YNi2Si2 (space group P-3m1); ML-DFT (r2SCAN); vibrational free energy F_vib at T = 1000 K -312 meV/atom
HfSc4Ni6TeP7 (space group Cmcm); ML-DFT (r2SCAN); volumetric mass density 6.08 g/cm3
Bi2PdF12 (space group P-1); ML-r²SCAN+rVV10; vibrational free energy F_vib at T = 200 K 30.6 meV/atom
CuPtRhS4 (space group P21/m); ML-r²SCAN with spin–orbit coupling; valence-band spin splitting 0.00 meV
Zr3Rh6Mg2 (space group Im-3m); ML-DFT (r2SCAN); absorptive part of the interband relative permittivity at 0.75 eV 52
Sr2Pd4CuSb3 (space group P-4m2); ML-DFT (r2SCAN); Fermi-level density of states 0.431 per eV per atom
KNaLiBr3 (space group P21/m); ML-r²SCAN with spin–orbit coupling; conduction-band spin-splitting coefficient α 0.0000 eV Å
Ba2Tb2CoO6 (space group I41/amd); ML-r²SCAN shifted to the HSE06 gap; Vd 33.9
Bi6AtO12 (space group R-3); ML-r²SCAN+rVV10 shifted to the HSE06 gap; estimated onset–gap separation (E_onset − E_gap) 0.195 eV
Nb2V3Si4 (space group P21/c); ML-DFT (r2SCAN); degree of transport spin polarisation -4 %
LiVCoGa (space group F-43m); ML-DFT (r2SCAN); electron density-of-states effective mass 2.34 m0
RbAtBr2 (space group R-3m); ML-r²SCAN shifted to the HSE06 gap with spin–orbit coupling; static index of refraction (electronic only) 1.93